Output of a DFT surrogate for possibly hypothetical materials (not calculations):

Crystal & Space group & System & Theory & Remark & Trap level Et − Ev (0/-1) [eV] \\
\hline
monoclinic Ag2CdSiSe3S & Cm & C_{S} & ML-r2SCAN+rVV10 with HSE06 band edges & further charges may be stable & 0.60 \\
trigonal BaGeTeO6 & P312 & Ni_{Ge} & ML-r2SCAN with HSE06 band edges & further charges may be stable & 2.67 \\
triclinic CaGe2O5 & - & Li_{Ca} & ML-r2SCAN with HSE06 band edges & further charges may be stable & 1.44 \\
tetragonal Ag2ZnSiTe4 & I-4 & Li_{Zn} & ML-r2SCAN+rVV10 with HSE06 band edges & further charges may be stable & 0.04 \\
Ag3NbSe2S2 & Cmm2 & Nb vacancy & ML-DFT-HSE06 & further charges may be stable & 0.99 \\
monoclinic La4Al2O9 & P21/c & Sc_{Al} & ML-r2SCAN with HSE06 band edges & further charges may be stable & 5.46 \\
SrAu2SnSe4 & I222 & Nb on Sn's site & ML-r2SCAN+rVV10 with HSE06 band edges & further charges may be stable & 1.02 \\
monoclinic YNbO4 & C2/c & Y_{Nb} & ML-DFT-HSE06 & further charges may be stable & 0.89 \\
AgZn2InTe4 & I-42m & Mn on In's site & ML-DFT-HSE06 & further charges may be stable & 0.07 \\
rhombohedral InBi3O6 & R-3 & Te_{O} & ML-r2SCAN with HSE06 band edges & further charges may be stable & 2.27 \\
orthorhombic Cs2C2O4 & Pbam & S_{C} & ML-r2SCAN with HSE06 band edges & further charges may be stable & 3.98 \\
Nb2Se9 & P-1 & F on Se's site & ML-DFT-HSE06 & further charges may be stable & 0.61 \\
monoclinic Lu(SeO3)F & P21/m & Hf_{Lu} & ML-DFT-HSE06 & further charges may be stable & 3.97 \\
Ba2TmNbO6 & Fm-3m & Ti on Nb's site & ML-DFT-HSE06 & further charges may be stable; 4f levels left out & 0.79 \\
tetragonal Zn2GeSiP4 & I-4 & O_{P} & ML-DFT-HSE06 & further charges may be stable & 1.06 \\
orthorhombic BaZnAs2O5 & Cmcm & V_{As} & ML-r2SCAN with HSE06 band edges & further charges may be stable & 1.74 \\